Estimates, from a fitted model

# ML-estimated band gap energy [eV]
Cu2Zn0.26Cd0.74SnS4: 1.38
Rb₂ZnWS₄: 1.98
Ba₀.₉₆Eu₀.₀₄ZrO₃: 4.42
NaV3Ni3O11: 2.07
C₀.₅Ga₀.₅N: 3.73
HoAs₅O₁₄: 4.60
Si1.2Zr1.8N4: 3.14
DyHO₂: 5.43
BeV₁.₈₄P₀.₁₆O₆: 2.64
SiNiS₃: 1.48
Y₄S₃O₄: 2.79
Zn0.34Cd0.66S: 2.72
RbAlGeS₄: 3.54
Rb₂BiP₂Te₇: 0.91
Hg2GeS4: 2.18
Bi2Te2.99S0.01: 0.17
ZnSb₂O [Im3̄, No. 204]: 0.73
TlCu3TiSe4: 1.50
K₈Ce₂V₁₈O₅₃: 2.31
BSI: 3.36
MnO1.4Br0.6: 1.92
In0.54Ga0.46As: 0.75
Cs₁.₉₄K₀.₀₆PdBr₆: 1.58
In₀.₀₅Ga₀.₉₅N: 3.06